* Fe4NiLu5 in P4/mmm: ML-r2SCAN C33 131 GPa
* CuCoBa2N in P4/mmm: ML-r2SCAN C33 202 GPa
* Ba2Mg3B4 in P4/nmm: ML-r2SCAN C33 65 GPa
* SnAl2Y5 in I4/mcm: ML-r2SCAN C33 69 GPa